Machine-learning estimates, not calculations

alpha-aluminum oxide (R$\bar{3}$c), Cu–Cl defect pair ($\mathrm{Cu_{i}}$–$\mathrm{Cl_{i}}$); surrogate hybrid DFT (HSE06); E$_b$ (> 0 is attractive) for neutral defects: 4.22 eV
hexagonal lanthana, Mo–Hf defect pair ($\mathrm{Mo_{La}}$–$\mathrm{Hf_{La}}$); estimated hybrid DFT (HSE06); E$_b$ (> 0 is attractive) for Fermi level at the conduction band minimum: 0.38 eV
rutile germania (P4$_2$/mnm), O–Ag defect pair ($\mathrm{O_{Ge}}$–$\mathrm{Ag_{Ge}}$); surrogate hybrid DFT (HSE06); E$_b$ (> 0 is attractive) for Fermi level in the middle of the gap: 1.97 eV
bixbyite indium(III) oxide (Ia$\bar{3}$), Sn–Ca defect pair ($\mathrm{Sn_{In}}$–$\mathrm{Ca_{In}}$); surrogate hybrid DFT (HSE06); E$_b$ (> 0 is attractive) for Fermi level at the conduction band minimum: 0.47 eV
zinc oxide (ZnO), H–Si defect pair ($\mathrm{H_{i}}$–$\mathrm{Si_{O}}$); estimated hybrid DFT (HSE06); E$_b$ (> 0 is attractive) for neutral defects: 0.43 eV
baddeleyite (zirconium dioxide), vacancy–P defect pair ($\mathrm{V_{O}}$–$\mathrm{P_{O}}$); ML-predicted hybrid DFT (HSE06); E$_b$ (> 0 is attractive) for $\mathrm{P_{O}}^{6+}$ + $\mathrm{V_{O}}^{2+}$ → ($\mathrm{P_{O}}$–$\mathrm{V_{O}}$)$^{8+}$: -1.21 eV
zinc-blende silicon carbide, H–Fe defect pair ($\mathrm{H_{i}}$–$\mathrm{Fe_{Si}}$); surrogate hybrid DFT (HSE06); E$_b$ (> 0 is attractive) for Fermi level in the middle of the gap: 0.84 eV
CaF2 (Fm-3m), Y on Ca's site next to interstitial H; estimated hybrid DFT (HSE06); E$_b$ (> 0 is attractive) for $\mathrm{Y_{Ca}}^{-}$ + $\mathrm{H_{i}}^{-}$ → ($\mathrm{Y_{Ca}}$–$\mathrm{H_{i}}$)$^{2-}$: -0.22 eV
monoclinic hafnia (P2$_1$/c), Zr–Na defect pair ($\mathrm{Zr_{Hf}}$–$\mathrm{Na_{Hf}}$); surrogate hybrid DFT (HSE06); E$_b$ (> 0 is attractive) for $\mathrm{Na_{Hf}}^{-}$ + $\mathrm{Zr_{Hf}}^{0}$ → ($\mathrm{Na_{Hf}}$–$\mathrm{Zr_{Hf}}$)$^{-}$: 0.03 eV
cubic boron nitride, S–La defect pair ($\mathrm{S_{N}}$–$\mathrm{La_{B}}$); ML-estimated hybrid DFT (HSE06); E$_b$ (> 0 is attractive) for $\mathrm{La_{B}}^{0}$ + $\mathrm{S_{N}}^{+}$ + e⁻ → ($\mathrm{La_{B}}$–$\mathrm{S_{N}}$)$^{0}$: 0.09 eV
silicon (Si), Mn–Cu defect pair ($\mathrm{Mn_{i}}$–$\mathrm{Cu_{i}}$); surrogate hybrid DFT (HSE06); E$_b$ (> 0 is attractive) for Fermi level at the valence band maximum: -0.31 eV
ordered Hf$_{0.5}$Zr$_{0.5}$O$_2$ (Pc), Y–Ta defect pair ($\mathrm{Y_{Hf}}$–$\mathrm{Ta_{Zr}}$), an ordered alloy; surrogate hybrid DFT (HSE06); E$_b$ (> 0 is attractive) for Fermi level at the host's own trapped hole's level: -0.03 eV